Surrogate-model predictions for materials that may not exist:

WSi2(110) contact to 1L-WSe2 / ML-r²SCAN+rVV10 with HSE06 band edges (remark: this method failed a lab check) / barrier height Φ_Bn 0.63 eV
PdBi2 contact to 1L-MoTe2 / ML-r²SCAN+rVV10 with HSE06 band edges (remark: this method failed a lab check) / barrier height Φ_Bn 0.37 eV
V(110) contact to 1L-WSi2N4 / ML-r²SCAN+rVV10 with HSE06 band edges (remark: this method failed a lab check) / barrier height Φ_Bn 0.46 eV
As(01-12) contact to 1L-SnSe / ML-r²SCAN+rVV10 with HSE06 band edges (remark: this method failed a lab check) / barrier height Φ_Bn 1.02 eV
Ru(10-11) contact to 1L-WSi2N4 / ML-r²SCAN+rVV10 with HSE06 band edges (remark: this method failed a lab check) / barrier height Φ_Bn 0.61 eV
Ti2CCl2 contact to 1L-Sb2Te3 / ML-r²SCAN+rVV10 with HSE06 band edges (remark: this method failed a lab check) / barrier height Φ_Bn 0.23 eV
monolayer MoSSe (S side down) on Au(111) / ML-r²SCAN+rVV10 with HSE06 band edges (remark: this method failed a lab check) / barrier height Φ_Bn 0.44 eV
CoSi2(111) contact to 1L-WSi2N4 / ML-r²SCAN+rVV10 with HSE06 band edges (remark: this method failed a lab check) / barrier height Φ_Bn 1.93 eV